Machine-learning estimates for possibly hypothetical materials.

With ML-r²SCAN, we obtain for CrNi₃Ga₂ (Cmmm, no. 65) an imaginary part of the dielectric constant at a wavelength of 633 nm of 20.9.
Calculations on Ga₂GeSe (P4̄m2, no. 115) with ML-r2SCAN+rVV10 shifted to the HSE06 gap yield an index of refraction for c-polarized light (589 nm) of 4.17.
Calculations on Al₄Cr₃Np₂O₂₁ (Pc, no. 7) with ML-r²SCAN yield an energetic preference for ferromagnetism over the lowest-lying alternative ordering of 0 meV per magnetic atom.
With ML-r2SCAN+rVV10, we obtain for LiBa6ScTe4S6 (P-3) (at 300 K) a tunnelling contribution as a percentage of thermal conductivity of 15.2.
Calculations on CoZrO3 (P1) with ML-r2SCAN+U and HSE06 yield a maximum g33 over all directions of 28 mV m/N.
Calculations on MnCoFe₄O₈ (R3m, no. 160) with ML-r2SCAN+U yield a compressional wave velocity of 7.33 km s⁻¹.
With ML-r²SCAN, we obtain for RbNaTi₂Cr₂Se₈ (P2₁, no. 4) a θCW of 142 K.
Calculations on K2LiLuSb2 (Ibam) with ML-r2SCAN + SOC yield a conduction band spin-splitting energy of 0.0 meV.
Calculations on In3Br2ClF2 (Immm) with ML-r2SCAN+rVV10 shifted to the HSE06 gap yield a predicted onset–gap separation (E_onset − E_gap) of 0.322 eV.
With ML-r²SCAN, we obtain for YPd2Sn (P21/m) a percentage of solar radiation absorbed by an opaque slab of 42.7 %.
Calculations on Ce(001) on BaO-ended BaTiO3(001) (cubic perovskite structure) with ML-r2SCAN+rVV10 yield an interfacial spacing d of 2.79 angstrom.
With ML-r2SCAN+rVV10, we obtain for a film of InPO₄(112) on Nb₂O₅(001) an interface dipole Δ of 0.16 eV.